{"formula": "Th(PO4)F", "sg": "C2/m", "case": "at 300 K", "xc": "ML-DFT-r2SCAN", "wave-like tunneling share of κ_L in percent": 10.8}
{"formula": "GaAlBa", "sg": "P6̄m2, No. 187", "xc": "ML-DFT-r2SCAN", "interband contribution to ε_2 at 1 eV": 22.0}